Please note that all values here are machine-learned estimates of the indicated method's results, not actual calculations or measurements. Some random noise has been added.

The binding energy (positive if they attract) (between neutral defects) that estimated DFT-HSE06 assigns to Al on Cu's site next to F on O's site in Cu2O (Pn-3m) is 2.20 eV.
Result for niobium(110) deposited over 2.4 atoms/nm² of chlorine on niobium monoboride (111) (CrB structure) (remark: not checked against measurements), estimated DFT-r2SCAN level, relaxed separation work (lower of the values for leaving the impurity on the film or on the substrate): about 2.69 J/m².
Density functional theory with estimated DFT-HSE06 puts the trapping energy (energy released when the neutral cluster binds one more neutral interstitial) for gold at an interstitial site held at the vacancy-dopant cluster Mg4V in diamond cubic Si (Fd-3m) at 4.4 eV.
For the gallium oxide/germanium(001) interface with sulfur on a host lattice site (remark: an idealized interface; a learned potential made the glass), the estimated DFT-r2SCAN segregation energy (energy change on moving the dopant from inside the semiconductor to its most stable interface site) is -1.32 eV.
This section concerns Pd on Al's site next to interstitial Co in wurtzite AlN (P63mc), whose association energy (energy released on pairing) for neutral defects in estimated DFT-HSE06 is about 2.30 eV.
The estimated DFT-HSE06 binding energy (positive means attraction) for neutral defects for a copper–manganese defect pair (Cu_Ge–Mn_i) in α-germanium is about 2.00 eV.
Here the pairing energy (positive if bound) for neutral pair from neutral constituents for Na on In's site next to interstitial Cl in bixbyite In2O3 (Ia-3) is given by estimated DFT-HSE06 as 2.26 eV.
With the estimated DFT-HSE06 functional, the binding energy Eb (neutral defects, > 0 is attractive) for a Na–Ta defect pair (Na_i–Ta_i) in cubic boron arsenide works out to 1.1 eV.
For the segregation energy (minimum dopant energy over interface sites minus its energy within the semiconductor) of substitutional nitrogen on the Ge site at the germanium(001) face beneath a layer of vanadium (remark: an idealized interface), estimated DFT-r2SCAN yields -4.2 eV.
The dopant segregation energy (positive if the dopant prefers the semiconductor interior to every interface site) that estimated DFT-r2SCAN assigns to interstitial carbon located at the silicon(001)/niobium monoboride boundary (remark: an idealized interface) is -2.47 eV.
Property: work of adhesion (energy per area to part the interface into relaxed surfaces, leaving the impurity where the energy is lower); system: gold(111) on Sr-terminated strontium hafnate (101) (orthorhombic perovskite structure) with boron at a dose of 3.8e14 cm^-2 where the two meet (remark: this method failed a lab check: a work of adhesion's change between two substrates); estimated r2SCAN+rVV10 value: 1.87 J/m².
The binding energy (neutral pair from neutral constituents, positive = bound) that estimated DFT-HSE06 assigns to As on O's site next to P on O's site in α-Al2O3 (R-3c) is 2.4 eV.
Note that the estimated DFT-HSE06 complex binding energy for neutral defects (energy released on pairing) for a Co_{Zn}-In_{Zn} pair in cubic zinc monoselenide is 0.81 eV.
The best-site segregation energy (interface minus semiconductor interior) for substitutional indium in the interfacial region of CuAl (relaxed from COD 9017528)/silicon(001) (remark: an idealized interface), according to estimated DFT-r2SCAN, is -1.29 eV.
Here the dopant segregation energy (positive if the dopant prefers the semiconductor interior to every interface site) for the Nb_i defect at the plane of contact between Y<sub>2</sub>Au (relaxed from COD 2018284) and germanium(001) (remark: an idealized interface) is given by estimated DFT-r2SCAN as -2.25 eV.
Question: For Li on Ga's site next to interstitial Ag in β-Ga2O3 (C2/m), what is the E<sub>b</sub> (positive means attraction) for neutral pair from neutral constituents in estimated DFT-HSE06? Answer: 4.7 eV.
System: the vacancy-centred GeAsV cluster in silicon (remark: all defects neutral); functional: estimated DFT-HSE06; total binding energy: 2.1 eV.
